Values estimated by a neural network for known or invented materials:

Crystal & Method & Unrelaxed work of separation [J/m²] \\
\hline
NbS2/1L PtTe2 contact & ML-r2SCAN+rVV10 & 0.4 \\
TiSe2/1L GaSe contact & ML-r2SCAN+rVV10 & 0.2 \\
Hf(10-10)/1L MoSSe (S side down) contact & ML-r2SCAN+rVV10 & 4.1 \\
Zr(10-10)/1L WSi2N4 contact & ML-r2SCAN+rVV10 & 0.7 \\
NiSi2(110)/1L GaS contact & ML-r2SCAN+rVV10 & 0.3 \\
Td-WTe2/1L phosphorene contact & ML-r2SCAN+rVV10 & 0.3 \\
monolayer SnO on Ni(111) & ML-r2SCAN+rVV10 & 1.8 \\
monolayer HfS2 on Sn(101) & ML-r2SCAN+rVV10 & 0.4 \\
monolayer Bi2Te3 on Ta2Se & ML-r2SCAN+rVV10 & 0.3 \\
TaN(110)/1L SnS2 contact & ML-r2SCAN+rVV10 & 6.6 \\
monolayer WS2 on Ag(100) & ML-r2SCAN+rVV10 & 0.7 \\
monolayer h-BN on Td-WTe2 & ML-r2SCAN+rVV10 & 0.2 \\
Bi(01-12)/1L GaTe contact & ML-r2SCAN+rVV10 & 0.3 \\
monolayer MoSSe (S side down) on NbSe2 & ML-r2SCAN+rVV10 & 0.3 \\
Al(110)/1L TiS3 contact & ML-r2SCAN+rVV10 & 2.1 \\
Ta(100)/1L ZrNCl contact & ML-r2SCAN+rVV10 & 1.2 \\
Y(10-10)/1L WSSe (S side down) contact & ML-r2SCAN+rVV10 & 2.6 \\
monolayer GaTe on RhTe2 & ML-r2SCAN+rVV10 & 0.3 \\
PdTe2/1L WSi2N4 contact & ML-r2SCAN+rVV10 & 0.3 \\
TaC(100)/1L h-BN contact & ML-r2SCAN+rVV10 & 0.4 \\
RuO2(110)/1L SnS contact & ML-r2SCAN+rVV10 & 1.9 \\
monolayer WSSe (S side down) on PdBi2 & ML-r2SCAN+rVV10 & 0.3 \\
Ni(100)/1L PtSe2 contact & ML-r2SCAN+rVV10 & 1.8 \\
VTe2/1L MoSi2N4 contact & ML-r2SCAN+rVV10 & 0.3 \\